Within ML-r2SCAN, quasi-harmonic to first order, orthorhombic Ba10W5S12O8 in Fdd2 is found to have a mean linear thermal expansion at 300 K by r2SCAN of 10.3 10⁻⁶/K.